A machine-learned model estimated all of the following values to approximate the stated functional; they are not calculations or measurements. Some random noise has been added.

The estimated DFT (r2SCAN) value of the minimum segregation energy (interface minus semiconductor interior, at the most favourable site) for substitutional Be on the Ge site where TiGe2 meets Ge (111) (remark: an idealized interface) is -0.4 eV.
The estimated DFT (r2SCAN) data give the minimum segregation energy (interface minus semiconductor interior, at the most favourable site) for Sb on a host lattice site at the interface that Si (111) forms with Mg2La (relaxed from COD 2206344) (remark: an idealized interface) as -1.7 eV.
Evaluating the segregation energy (best interface site versus semiconductor bulk, negative values favour pile-up) for Al on the Si sublattice sitting between the Cr film and the Si (001) surface (remark: an idealized interface) with estimated DFT (r2SCAN) gives about -1.3 eV.
Our estimated DFT (r2SCAN) estimate of the segregation energy (best interface site versus semiconductor bulk, negative values favour pile-up) for the Li interstitial at the interface between Tl and SiGe (001) (remark: an idealized interface) is about -0.6 eV.
Estimated DFT (r2SCAN) | a single Se atom replacing Si at the interface of Si (001) with an overlayer of Hf2Pd (remark: an idealized interface) | segregation energy (dopant energy at the best interface site minus that inside the semiconductor) | -2.8 eV
Applied to Ni3Si on SiGe (001) with the C_Si substitutional defect at the interface (remark: an idealized interface), estimated DFT (r2SCAN) gives the segregation energy (final minus initial energy as the dopant leaves the semiconductor interior for the best interface site) as -0.5 eV.
Estimated DFT (r2SCAN) puts the best-site segregation energy for the H_i defect at the interface between NbGa3 and SiGe (001) (remark: an idealized interface) at about -1.22 eV.
Within estimated DFT (r2SCAN), the segregation energy (energy change on moving the dopant from inside the semiconductor to its most stable interface site) for the YGa6/Ge (001) heterointerface hosting the Pd interstitial (remark: an idealized interface) comes to -1.7 eV.
Method: estimated DFT (r2SCAN); property: dopant segregation energy; structure: the Sc interstitial placed at the Pt3Si-on-SiGe (110) interface (remark: an idealized interface); value: -3.2 eV.
The dopant segregation energy obtained with estimated DFT (r2SCAN) for In at a site normally held by Si at the buried interface of Sc5Si3-covered SiGe (001) (remark: an idealized interface) is -1.0 eV.
Here the minimum segregation energy (interface minus semiconductor interior, at the most favourable site) for an interface between Ga (α-gallium) and SiGe (001) containing the Cr interstitial (remark: an idealized interface) is given by estimated DFT (r2SCAN) as -2.0 eV.
With the estimated DFT (r2SCAN) functional, the best-site segregation energy for an interstitial Hf atom in the interfacial region of Mo3Ga/Si (001) (remark: an idealized interface) works out to -2.35 eV.
The segregation energy (minimum dopant energy over interface sites minus its energy within the semiconductor) for C on a host lattice site sitting between the ZrSi2 (C49) film and the Ge (110) surface (remark: an idealized interface), according to estimated DFT (r2SCAN), is about -1.70 eV.
Here the interface segregation energy for Na (bcc) on Si (001) with Ga substituting for Si at the interface (remark: an idealized interface) is given by estimated DFT (r2SCAN) as about -1.0 eV.
